Surrogate-model predictions

monoclinic HfO2, P on Hf's site next to Si on Hf's site / ML-estimated HSE06 / binding energy (positive if they attract) (P_Hf(-1) + Si_Hf(0) → P_Hf–Si_Hf(-1)) 0.79 eV
ZnTe, Si_Zn–V_Zn complex with charge -2, zinc-blende / ML-predicted r2SCAN / migration energy 1.61 eV
3C-GaP, nearest-neighbour pair of the Sr_Ga substitutional defect and substitutional Sn on the Ga site / ML-estimated HSE06 / binding energy (attraction positive) for Sn_Ga(+1) + Sr_Ga(-1) → Sn_Ga–Sr_Ga(0) 0.33 eV
cubic Y2O3, Cl-on-O substitution adjacent to Ca on the Y sublattice / estimated HSE06 / charge-conserving binding energy for Ca_Y(+1) + Cl_O(+2) → Ca_Y–Cl_O(+3) 0.86 eV
orthorhombic NiSi, Sr on the Si site paired with a Si vacancy / surrogate r2SCAN / hopping barrier for long-range diffusion 2.16 eV
wurtzite AlN, Br on N's site next to Si on Al's site / ML-HSE06 (remark: shallow levels aren't counted) / ε(+3/+1) above the valence band maximum 3.3 eV
Si2N2O in Cmc21, Mo in interstitial configuration [+1], orthorhombic / ML-predicted HSE06 / activation energy for migration 0.54 eV
bulk 2H-WS2, one Ti atom in place of a host W atom as a nearest neighbour of La occupying one W site / estimated HSE06 / energy released by the reaction La_W(0) + Ti_W(-1) → La_W–Ti_W(-1) 0.89 eV
4H-SiC, O_C-K_i pair / surrogate HSE06 (remark: shallow levels aren't counted) / transition level above valence band (+1/-1) 3.13 eV
tetragonal SrTiO3 in I4/mcm, Cu in place of one Sr atom next to La substituting for Sr / ML-estimated HSE06 / binding energy (Fermi level at the host's own trapped hole's level) 0 eV
α-Al2O3, nearest-neighbour configuration of the Y_Al substitutional defect and substitutional In on the Al site / estimated HSE06 (remark: shallow levels aren't counted) / transition level for +1/0 relative to the VBM 0.51 eV
beta-Si3N4, Ca on the Si sublattice directly beside one C atom in place of a host N atom / ML-HSE06 (remark: shallow levels aren't counted) / ε(+3/+2) referenced to the valence band edge 0.3 eV
alpha-quartz silica, vacancy on the oxygen sublattice paired with an interstitial vanadium atom / ML-predicted HSE06 hybrid DFT / binding energy (positive if they attract) (v_O(0) + vanadium_i(+2) → v_O–vanadium_i(+2)) 0.79 eV
ZB GaAs, complex of a vacant Ga site and the Mn_i defect at nearest-neighbour separation / ML-estimated HSE06 / equilibrium binding energy at the valence band's top 1.7 eV
orthorhombic YF3, Sb_int carrying total charge +3 / ML-HSE06 / rate-limiting migration barrier 1.6 eV
wurtzite BeO, single N interstitial with substitutional Mg on the Be site as its nearest neighbour / ML-HSE06 (remark: shallow levels aren't counted) / transition level above valence band (+1/0) 2.8 eV
Ge in Fd-3m, nickel migration by the vacancy mechanism, diamond-cubic, on Ge's site, paired with a vacancy of Ge, charge -2 / ML-estimated r2SCAN / migration enthalpy 1.09 eV
baddeleyite (ZrO2), one Ba atom in place of a host Zr atom paired with a single Sc atom replacing Zr at nearest-neighbour distance / surrogate HSE06 (remark: shallow levels aren't counted) / energy of the 0/-1 transition above the valence band top 0.91 eV
HfZrO4 in Pc, Mn-on-Zr substitution and Li at an interstitial site on neighbouring sites, an ordered alloy / ML-estimated HSE06 / defect-pair binding energy for Mn_Zr(+1) + Li_i(+1) → Mn_Zr–Li_i(+2) 0.19 eV
rock-salt MgO, Hf on Mg's site next to interstitial Cr / ML-estimated HSE06 / binding energy with pair and constituents neutral 0.98 eV
rock-salt TiC, Sn_C with a neighbouring V_C / ML-estimated r2SCAN / diffusion barrier 5.38 eV
C, diffusing Br interstitials [+3], diamond-cubic / surrogate HSE06 / migration barrier 5.46 eV
zinc-blende ZnSe, Li on the Zn site next to Ta at a Zn site / ML-estimated HSE06 / association energy for Li_Zn(-1) + Ta_Zn(+1) → Li_Zn–Ta_Zn(0) 0.44 eV
wurtzite ZnO, 1NN complex of Sn substituting for Zn with one Sb atom in place of a host Zn atom / estimated HSE06 / binding energy with pair and constituents neutral 0.2 eV
beta-Ga2O3, P_Ga-V_Ga pair / ML-HSE06 / binding energy when E_F lies at the host's own trapped hole's level -0.68 eV
quartz-type GeO2, nearest-neighbor pair of a Ta_Ge substitution and chlorine on the oxygen site / ML-estimated HSE06 (remark: shallow levels aren't counted) / E_C − ε(+2/+1) 1.55 eV
cubic BN, lithium interstitial beside tin on the boron site / ML-HSE06 / Fermi-level-dependent binding energy at the conduction band's bottom 2.32 eV
crystalline InGaZnO4, with Ga and Zn ordered in rows, substitutional Re on the In site next to F substituting for O / estimated HSE06 / binding energy at E_F = the valence band's top -2.21 eV
diamond cubic Si in Fd-3m, nickel atom at an interstitial site beside germanium replacing a silicon atom / estimated HSE06 / binding energy (attraction positive) for Ge_Si(0) + Ni_i(0) → Ge_Si–Ni_i(0) -0.07 eV
wurtzite GaN in P63mc, complex of a single Nb atom replacing Ga and one Ta atom in place of a host Ga atom at nearest-neighbour separation / ML-predicted HSE06 / energy lowering upon pairing, Nb_Ga(+1) + Ta_Ga(+2) → Nb_Ga–Ta_Ga(+3) -0.68 eV
bixbyite In2O3, C_O-Se_O complex / ML-estimated HSE06 / binding energy (attraction positive) for C_O(+2) + Se_O(0) → C_O–Se_O(+2) 0.86 eV
bixbyite Sc2O3, As_Sc-N_O pair / ML-HSE06 (remark: shallow levels aren't counted) / -1/-3 charge-state transition energy above the VBM 4.91 eV